Estimates, from a fitted model

# ML-estimated band gap [electron-volts]; ML-estimated Debye temperature [K]; ML-estimated bulk modulus K [GPa]; ML-estimated atomic volume Ω [Å^3]
Cs₂OsBr₅.₇Cl₀.₃ 1.4, 105, 11, 34
erbium hafnate pyrochlore 5.0, 457, 180, 12.9
Hg₃Rb₂S₄ 2.6, 145, 26, 27
Tl₂TeS₄ 1.7, 145, 18, 27
CsI₀.₅₇Cl₀.₄₃ 6.5, 140, 15, 42
Cu₀.₉₇Ag₁.₀₃ZnSnSe₄ 1.0, 216, 54, 24
Ta₂BaRb₂Se₁₁ 1.6, 151, 19, 30
RbBaPO₄ (rubidium barium orthophosphate) 7.1, 309, 53, 16.3